Estimated by a model fitted to DFT

* zinc-blende GaAs (F-43m), C_As-H_i complex: estimated HSE06 complex binding energy for total charge 0 1.36 eV
* zircon-type HfSiO4, Ga-on-O substitution with B occupying one Hf site as its nearest neighbour: ML-HSE06 (remark: shallow levels aren't counted) +2/0 level relative to the VBM 3.22 eV
* zinc-blende ZnS, extra H atom between lattice sites directly beside the Ti-on-Zn substitution: ML-predicted HSE06 binding energy (positive if they attract) (Fermi level at the valence band's top) -0.86 eV
* tetragonal SnO, first-neighbour pair formed by Li occupying one Sn site and a single S atom replacing O: ML-predicted HSE06 binding energy of the neutral pair 0.53 eV
* bulk 2H-MoS2, B on Mo's site next to Ge on Mo's site: ML-predicted HSE06 association energy for B_Mo(-2) + Ge_Mo(-1) → B_Mo–Ge_Mo(-3) -0.18 eV
* zinc-blende CdTe, F on Te's site next to interstitial Cr: ML-estimated HSE06 neutral-state association energy 0.68 eV
* c-Si, Si vacancy next to a Na_i interstitial: ML-HSE06 binding energy of the complex formed via v_Si(0) + Na_i(+1) → v_Si–Na_i(+1) 0.53 eV
* α-quartz SiO2, Nb substituting for Si beside substitutional Ga on the Si sublattice: estimated HSE06 binding energy (positive if they attract) (Ga_Si(-1) + Nb_Si(+1) → Ga_Si–Nb_Si(0)) 1.2 eV
* AlN, interstitial vanadium next to interstitial potassium: surrogate HSE06 binding energy (positive if they attract) (K_i(+1) + vanadium_i(+2) → K_i–vanadium_i(+3)) -0.76 eV
* GaN, W atom at an interstitial site, q = 0, wurtzite: estimated r2SCAN migration barrier 2.19 eV
* monoclinic ZrO2, substitutional Ag on the Zr sublattice next to I at an O site: estimated HSE06 binding energy with the Fermi level at the host's own trapped hole's level 1.73 eV
* β-Si3N4, Ge on Si's site next to La on Si's site: estimated HSE06 association energy for Ge_Si(0) + La_Si(-1) → Ge_Si–La_Si(-1) -0.02 eV
* bulk hexagonal BN, Al occupying one B site and one In atom in place of a host B atom side by side: estimated HSE06 binding energy with the Fermi level at the valence band's top 0.49 eV
* InGaZnO4 (P2/m), Cd substituting for In paired with a H atom at an interstitial site, an ordered alloy: estimated HSE06 binding energy for E_F pinned at the valence band's top 0.16 eV
* rhombohedral LaAlO3 (R-3c), Ga_La-Mg_La complex: estimated HSE06 (remark: shallow levels aren't counted) transition level above valence band (0/-1) 0.53 eV
* zinc-blende AlAs, complex of a Cl_As substitution and a Si_Al substitution: ML-predicted HSE06 binding energy (positive if they attract) (between neutral defects) 0.73 eV
* CaF2 (Fm-3m), As substituting Ca and migrating via a Ca vacancy, q = +1, fluorite-type: surrogate r2SCAN long-range migration barrier 2.36 eV
* β-Ga2O3, S_O-Ni_i pair: estimated HSE06 binding energy in the neutral charge state 0.22 eV
* diamond, complex of B on the C site and an extra, interstitial Fe atom: ML-predicted HSE06 fixed-charge binding energy for B_C(-1) + Fe_i(+1) → B_C–Fe_i(0) 1.45 eV
* θ-Al2O3 (C2/m), interstitial Fe next to interstitial H: estimated HSE06 (remark: shallow levels aren't counted) thermodynamic charge transition level (+1/0) from the valence band 3.81 eV
* In0.5Ga0.5As, with In and Ga in alternate (001) planes (the real alloy is mostly random), Cu substituting for Ga next to Si in place of one As atom: surrogate HSE06 pair binding energy at total charge -1 0.38 eV
* YF3, interstitial B in the +3 charge state, orthorhombic: ML-predicted r2SCAN energy barrier for diffusion (excluding formation) 0.88 eV
* WSe2, interstitial Cd atoms with charge 0, bulk 2H: ML-HSE06 migration barrier 1.16 eV
* Si2N2O (Cmc21), complex of substitutional As on the Si sublattice and a Hf atom occupying a Si site: estimated HSE06 (remark: shallow levels aren't counted) transition level below conduction band (+1/-1) 2.93 eV
* YOF (R-3m), Ti interstitial [+1], rhombohedral: ML-estimated r2SCAN diffusion barrier 2.01 eV
* hexagonal La2O3, nearest-neighbour pair of Ge substituting for La and the B_La substitutional defect: ML-estimated HSE06 (remark: shallow levels aren't counted) transition level above valence band (+3/+2) 0.52 eV
* diamond-cubic Ge (Fd-3m), Ga at a site normally held by Ge directly beside the Fe_i defect: surrogate HSE06 binding energy (Fermi level at mid-gap) 0.47 eV
* quartz-type GeO2, Be_Ge substitution paired with a Mn_i interstitial: surrogate HSE06 equilibrium binding energy at the host's own trapped hole's level 1.34 eV
* zinc-blende SiGe (F-43m), 1NN complex of a single Li interstitial with the H interstitial, an ordered alloy: ML-estimated HSE06 (remark: shallow levels aren't counted) thermodynamic charge transition level (+2/0) from the valence band 0 eV
* HfZrO4 (Pc), B_Hf substitution paired with substitutional zinc on the zirconium sublattice, an ordered alloy: ML-predicted HSE06 (remark: shallow levels aren't counted) thermodynamic charge transition level (-3/-5) from the valence band 5.47 eV
* Y2O3 (Ia-3), As on O moving with a neighbouring V_O with charge +1, bixbyite: ML-predicted HSE06 migration barrier 2.29 eV
* garnet Y3Al5O12, mobile interstitial Fe in the 0 charge state: ML-HSE06 migration enthalpy 0.44 eV